Surrogate-model predictions

Crystal  Functional  Remark  Result
RuAl(110)/YCo₅(11-21) stack  surrogate r²SCAN+rVV10  -  work per unit area to separate the interface into two free surfaces 3.9 J/m²
BaO(100)/YScO₃(001) stack  surrogate r²SCAN+rVV10  -  work per unit area to separate the interface into two free surfaces 0.9 J/m²
Im-3m W(100) on Pm-3m LaPd3(110)  surrogate r²SCAN+rVV10  -  work per unit area to separate the interface into two free surfaces 4.3 J/m²
BaO₂(001)/triclinic HfZrO₄(001) [baddeleyite (001)] stack  surrogate r²SCAN+rVV10  -  work per unit area to separate the interface into two free surfaces 1.1 J/m²
Ti(0001) deposited on Ti-terminated Ti₂GaC(0001)  surrogate r²SCAN+rVV10  this method has passed no lab check, and failed one on pairs that react  reversible work per unit area to separate the interface into two free surfaces 4.4 J/m²
AgAlS₂(101)/Ga₂Te₅(121) stack  surrogate r²SCAN+rVV10  -  work per unit area to separate the interface into two free surfaces 0.6 J/m²
ferroelectric orthorhombic HfO₂(110)/AlGaAs₂(100) [zincblende (110)] stack  surrogate r²SCAN+rVV10  -  work per unit area to separate the interface into two free surfaces 1.3 J/m²
Fm-3m Co2MnSi(111) on P63/m Nb3Se4(11-20)  surrogate r²SCAN+rVV10  -  work per unit area to separate the interface into two free surfaces 2 J/m²
Al₄CO₄(010)/CuGaO₂(01-12) stack  surrogate r²SCAN+rVV10  -  work per unit area to separate the interface into two free surfaces 1 J/m²
ThO₂(111)/K₂S(111) stack  surrogate r²SCAN+rVV10  -  work per unit area to separate the interface into two free surfaces 0.2 J/m²
I4/mmm Ca4As2O(101) on P63/mmc SrAgP(10-10)  surrogate r²SCAN+rVV10  -  work per unit area to separate the interface into two free surfaces 1.2 J/m²
Ti₃InN(110)/NdSe(100) stack  surrogate r²SCAN+rVV10  -  work per unit area to separate the interface into two free surfaces 2.3 J/m²
P63mc CdS(11-20) on R-3m RbLaO2(0001)  surrogate r²SCAN+rVV10  -  work per unit area to separate the interface into two free surfaces 0.3 J/m²
ZrRu(110)/TiSi₂(001) [Cmcm] stack  surrogate r²SCAN+rVV10  -  work per unit area to separate the interface into two free surfaces 3.6 J/m²
P63/mmc WSe2(0001) on Amm2 BaTiO3(100)  surrogate r²SCAN+rVV10  -  work per unit area to separate the interface into two free surfaces 0.5 J/m²
NdTe(100)/KBr(100) stack  surrogate r²SCAN+rVV10  this method failed a lab check: work of separation  work per unit area to separate the interface into two free surfaces 0.6 J/m²
I4/mmm Pt2Si(112) on R32 Ni3Se2(10-11)  surrogate r²SCAN+rVV10  -  work per unit area to separate the interface into two free surfaces 1.6 J/m²
InTe(111)/TiAl₃(112) stack  surrogate r²SCAN+rVV10  -  work per unit area to separate the interface into two free surfaces 1.3 J/m²
Au(111)/TiAl(101) stack  surrogate r²SCAN+rVV10  -  work per unit area to separate the interface into two free surfaces 3.4 J/m²
MgTa₂O₆(100)/Na₂PtO₂(010) stack  surrogate r²SCAN+rVV10  -  work per unit area to separate the interface into two free surfaces 0.8 J/m²
Co₂MnGa(100)/Bi(0001) stack  surrogate r²SCAN+rVV10  -  work per unit area to separate the interface into two free surfaces 1.6 J/m²
NiAl(110)/Ba₂Nb₅O₉(001) stack  surrogate r²SCAN+rVV10  -  work per unit area to separate the interface into two free surfaces 1.4 J/m²
Ca(001) deposited on MoB(110)  surrogate r²SCAN+rVV10  this method has passed no lab check, and failed one on pairs that react  reversible work per unit area to separate the interface into two free surfaces 2.3 J/m²
Fm-3m RbCl(100) on Pa-3 ZnSe2(100)  surrogate r²SCAN+rVV10  -  work per unit area to separate the interface into two free surfaces 0.3 J/m²